formula	space group	system	functional	lattice contribution to thermal conductivity in the isotopically pure limit [W/(m K)]
MgCN₂	P6₃/mmc	at 300 K	ML-r²SCAN	23.1
RbFeF₃	Pm-3m	at 300 K	ML-r2SCAN+U	3.4
Mg₂GeO₄	Imma	at 300 K	ML-r²SCAN	21.2
Zn₄P₆N₁₂S	Fdd2	at 300 K	ML-r²SCAN	18.0